Approximate values: calculated results with some random noise added.

For the solute segregation energy ΔE_seg referenced to a bulk-like site in Si for substitutional Ga on Ge or Si sites at the Si₀.₇₅Ge₀.₂₅/Si(110) interface (impurity sheet density 1.19×10¹⁴ cm⁻²) (remark: the alloy is an ordered stand-in), the approximate DFT (r2SCAN) value is -0.14 eV.
When a vacant hafnium site in hafnon (HfSiO₄) is treated with approximate hybrid DFT (HSE06), the transition level ε(-2/0) measured down from the CBM is about 5.68 eV.
Applied to C2/m NbTe2(20-1) on Fd-3m Si(111) (remark: this method failed a lab check: a barrier's change between two metals on one substrate), approximate r2SCAN+rVV10 with HSE06 band edges gives the hole barrier height as about 0.80 eV.
Applied to the boron impurity in a cavity of the amorphous Ti₀.₅₀(Si,Ge)0.50 overlayer at its contact with the Si₀.₅Ge₀.₅ substrate (site 2, neighbouring 3 Ti, 2 Ge and 4 Si, sample 16), approximate r2SCAN (VASP, relaxed, k points: 4) gives the E_seg relative to the bulk as -0.3 eV.
Within the approximate DFT (r2SCAN) approximation, the solute segregation energy ΔE_seg referenced to a bulk-like site in Si for substitutional In on the Si site at the GaP/Si(001) interface (impurity sheet density 0.84×10¹⁴ cm⁻²) takes the value -0.85 eV.
The Ec(top layer) - Ec(bottom layer) for the ScOBr/CdBr₂ vdW heterojunction, according to approximate r2SCAN+rVV10 with HSE06 band edges, is 0.5 eV.
When O on S's site next to Ta on W's site in 2H-WS2 (P63/mmc) is treated with approximate hybrid DFT (HSE06), the Eb (positive means attraction) for O_S⁰ + Ta_W⁻¹ → (O_S-Ta_W)⁻¹ is -0.3 eV.
The table lists the approximate hybrid DFT (HSE06) Ec(Si₀.₅Ge₀.₅) - Ec(Ge) for the Si₀.₅Ge₀.₅/Ge(001) interface (remark: the alloy is an ordered stand-in) as -0.2 eV.
The entry for oxygen replacing phosphorus neighboring sulfur replacing phosphorus in zincblende InP (F4̄3m, no. 216) records the approximate DFT (r2SCAN) energy of the lowest-lying structure found with net charge +2 and pair distance 5.91 Å, referenced to the closest pair as about 0.00 eV.
The approximate DFT (r2SCAN) prediction for the band offset shift (Al₀.₂₅Ga₀.₇₅As − GaAs) of In substituting for Al or Ga at the Al₀.₂₅Ga₀.₇₅As/GaAs(001) interface (impurity sheet density 0.78×10¹⁴ cm⁻²) is 0.0 eV.
Going by approximate hybrid DFT (HSE06), the band offset shift (Al₀.₅Ga₀.₅As − GaAs) for B in place of Al or Ga at the interface of Al0.5Ga0.5As on GaAs(001) (1.56×10¹⁴ per cm²) should be about 0.0 eV.
The transition level ε(0/+1) measured down from the CBM for C on O's site next to N on O's site in HfZrO4 (Pc, an ordered alloy) (remark: a level of C_O–N_O may be missing), according to approximate hybrid DFT (HSE06), is about 1.68 eV.
Note that the approximate HSE06+SOC Ev(first layer) - Ev(second layer) for the Zn₀.₃₁₂₅Cd₀.₆₈₇₅Te/MgSe₀.₂₅Te₀.₇₅ heterojunction, (001) orientation, at the in-plane lattice constant of CdTe is about 0.7 eV.
At the approximate DFT (r2SCAN) level, the E_seg at the most stable site for Ag with H in solid solution (400 K) is about -0.1 eV.
This section concerns a vacant oxygen site in alpha-quartz GeO₂, whose metastable transition level ε(+1/+2) measured down from the CBM in approximate hybrid DFT (HSE06) is about 2.24 eV.
